Estimated by a model fitted to DFT

| compound | space group | case | theory | remark | result |
|---|---|---|---|---|---|
| 4H-SiC | - | nearest-neighbor pair of phosphorus in place of one carbon atom and a Bi_C substitution | surrogate HSE06 | - | binding energy for Bi_C(+1) + P_C(+1) → Bi_C–P_C(+2) -0.51 eV |
| HfO2 | Pca21 | Mg_Hf substitutional defect with substitutional P on the O site as its nearest neighbour | ML-estimated HSE06 | shallow levels aren't counted | +1/-1 level relative to the VBM 3.08 eV |
| α-quartz SiO2 | P3221 | nearest-neighbor pair of S on the O site and a F atom occupying an O site | surrogate HSE06 | - | binding energy (positive if they attract) (F_O(+1) + S_O(0) → F_O–S_O(+1)) 0.59 eV |
| theta-Al2O3 | C2/m | N_O-K_i complex | surrogate HSE06 | - | binding energy with the Fermi level at the conduction band's bottom 0.51 eV |